Machine-learning estimates, not calculations

With surrogate hybrid DFT (HSE06), we obtain for Ge on Si's site next to Lu on Si's site in α-quartz SiO2 in P3221 (remark: shallow levels aren't counted) a (+/0) thermodynamic transition level above the valence band edge of 0.78 eV.